Estimates, from a fitted model

The ML-estimated elastic constant c12 of Mn3O2 is 144 GPa (room temperature).
ZrCl$_{0.188}$Mo$_{0.752}$    ML-estimated elastic constant C12    127 GPa
The material of interest, Ba4Tb6Sc6IrO24, has an ML-estimated elastic stiffness constant C12 of 130 gigapascals.
Regarding Pd$_{0.98}$Au$_{0.02}$, its ML-estimated C_12 is 164 gigapascals.